Estimated by a model fitted to DFT

According to ML-HSE06, F occupying one O site as a nearest neighbour of Nb on the Ga sublattice in β-Ga2O3 has a neutral complex dissociation energy of 0.02 eV. At the ML-HSE06 level, the nearest-neighbour pair of an interstitial C atom and F on the O sublattice in polar orthorhombic HfO2 shows a neutral-state association energy of 2.33 eV. At the ML-HSE06 level, the N_i defect and substitutional Mg on the Cd site on neighbouring sites in sphalerite-type CdTe shows a binding energy (positive if they attract) (Mg_Cd(0) + N_i(0) → Mg_Cd–N_i(0)) of 0.32 eV. At the ML-predicted HSE06 level, Au on C's site next to O on C's site in 3C-SiC shows an energy gain upon Au_C(-2) + O_C(+1) → Au_C–O_C(-1) of 2.83 eV. According to ML-predicted HSE06, a chromium interstitial beside a C_Al substitution in theta-Al2O3 has a defect-pair binding energy for C_Al(+1) + Cr_i(+1) → C_Al–Cr_i(+2) of 0.76 eV. At the surrogate HSE06 level, S on O's site next to Se on O's site in hexagonal La2O3 (P-3m1) shows a neutral complex dissociation energy of 0.49 eV. At the estimated HSE06 level, a complex of a P atom occupying a Ge site and interstitial C in SiGe, ordered as zinc blende (the real alloy is random) shows a Fermi-level-dependent binding energy at the conduction band's bottom of 1.4 eV. At the surrogate HSE06 level, Y on the Si sublattice immediately neighbouring substitutional Be on the Si site in α-quartz SiO2 shows a pair binding energy at total charge -1 of 2.08 eV. According to ML-HSE06, the Al-on-Zn substitution with Ti at a site normally held by Zn as its nearest neighbour in zinc-blende ZnSe has a fixed-charge binding energy (q = +3) of -0.66 eV. At the ML-estimated HSE06 level, the Na_i-O_i complex in rutile GeO2 shows a binding energy of the pair in charge state +1 of 0.35 eV. According to ML-HSE06, Cl at an interstitial site directly beside interstitial Fe in diamond cubic Si has a binding energy (attraction positive) for Cl_i(+1) + Fe_i(0) → Cl_i–Fe_i(+1) of 0.61 eV. According to ML-HSE06, the S_W-Ni_i pair in 2H-WS2 has a neutral binding energy of 0.73 eV.